ZnTa2O6 [P4_2/mnm, No. 136], substitutional silicon on the zinc site (Si_Zn); ML-hybrid DFT (HSE06) (remark: further charges may be stable); charge-state transition level (+/0) referenced to the VBM: 3.95 eV
GeO2 [C2221], interstitial Cu; ML-hybrid DFT (HSE06) (remark: further charges may be stable); charge-state transition level (+/0) referenced to the VBM: 4.72 eV
HgSe [P3_221, No. 154], substitutional samarium on the mercury site (Sm_Hg); ML-hybrid DFT (HSE06) (remark: further charges may be stable; 4f levels left out); charge-state transition level (+/0) referenced to the VBM: 1.42 eV
palmierite-type Ba3V2O8, substitutional molybdenum on the vanadium site (Mo_V); ML-r²SCAN with HSE06 band edges (remark: further charges may be stable); charge-state transition level (+/0) referenced to the VBM: 4.39 eV
Bi3InO6 [R-3, No. 148], substitutional iron on the indium site (Fe_In); ML-hybrid DFT (HSE06) (remark: further charges may be stable); charge-state transition level (+/0) referenced to the VBM: 0.42 eV
RbSrF3 [Pm-3m, No. 221], strontium self-interstitial (Sr_i); ML-hybrid DFT (HSE06) (remark: further charges may be stable); charge-state transition level (+/0) referenced to the VBM: 7.42 eV
Li2Mo3S4 [P1, No. 1], molybdenum-site vacancy (V_Mo); ML-hybrid DFT (HSE06) (remark: further charges may be stable); charge-state transition level (+/0) referenced to the VBM: 0.48 eV
MgTe [P6_3mc, No. 186], substitutional fluorine on the tellurium site (F_Te); ML-DD-RSH-CAM (remark: further charges may be stable); charge-state transition level (+/0) referenced to the VBM: 2.84 eV
Sc10P4Se13 [Cm, No. 8], phosphorus-site vacancy (V_P); ML-hybrid DFT (HSE06) (remark: further charges may be stable); charge-state transition level (+/0) referenced to the VBM: 0.89 eV
ZnGaAsTe [R3m, No. 160], gallium on the zinc site (Ga_Zn); ML-hybrid DFT (HSE06) (remark: further charges may be stable); charge-state transition level (+/0) referenced to the VBM: 1.14 eV
ZnAs2 [P21/c], C on As's site; ML-hybrid DFT (HSE06) (remark: further charges may be stable); charge-state transition level (+/0) referenced to the VBM: 0.01 eV
La4Sn3O12 [P-1, No. 2], lanthanum self-interstitial (La_i); ML-r²SCAN with HSE06 band edges (remark: further charges may be stable); charge-state transition level (+/0) referenced to the VBM: 3.96 eV
AgGdO2 [R-3m, No. 166], hydrogen interstitial (H_i); ML-DD-RSH-CAM (remark: further charges may be stable); charge-state transition level (+/0) referenced to the VBM: 3.28 eV
Ca3SiO [Pnma, No. 62], substitutional nitrogen on the silicon site (N_Si); ML-DD-RSH-CAM (remark: further charges may be stable); charge-state transition level (+/0) referenced to the VBM: 0.36 eV
Hf3ZrO8 [P1, No. 1], substitutional iron on the hafnium site (Fe_Hf); ML-hybrid DFT (HSE06) (remark: further charges may be stable); charge-state transition level (+/0) referenced to the VBM: 0.59 eV
Ti3GeO8 [C222, No. 21], substitutional niobium on the titanium site (Nb_Ti); ML-hybrid DFT (HSE06) (remark: further charges may be stable); charge-state transition level (+/0) referenced to the VBM: 3.80 eV
MgCd3Se4 [P-43m, No. 215], substitutional neodymium on the cadmium site (Nd_Cd); ML-hybrid DFT (HSE06) (remark: further charges may be stable; 4f levels left out); charge-state transition level (+/0) referenced to the VBM: 2.05 eV
Ca2Si [Pnma], La on Ca's site; ML-hybrid DFT (HSE06) (remark: further charges may be stable); charge-state transition level (+/0) referenced to the VBM: 0.69 eV
P-Cu2MoS4, hydrogen interstitial (H_i); ML-DD-RSH-CAM (remark: further charges may be stable); charge-state transition level (+/0) referenced to the VBM: 0.96 eV
CsBi2Se3S [P312], P on Se's site; ML-DD-RSH-CAM (remark: further charges may be stable); charge-state transition level (+/0) referenced to the VBM: 0.46 eV
Ba2GaTaO6 [I4/m, No. 87], substitutional magnesium on the gallium site (Mg_Ga); ML-r²SCAN with HSE06 band edges (remark: further charges may be stable); charge-state transition level (+/0) referenced to the VBM: 0.59 eV
α-B6O, substitutional nitrogen on the oxygen site (N_O); ML-r²SCAN with HSE06 band edges (remark: further charges may be stable); charge-state transition level (+/0) referenced to the VBM: 0.28 eV
N2O5 [Cmcm, No. 63], substitutional carbon on the oxygen site (C_O); ML-hybrid DFT (HSE06) (remark: further charges may be stable); charge-state transition level (+/0) referenced to the VBM: 1.67 eV
SrMg2N2 [P-3m1], Al on Mg's site; ML-r²SCAN with HSE06 band edges (remark: further charges may be stable); charge-state transition level (+/0) referenced to the VBM: 2.93 eV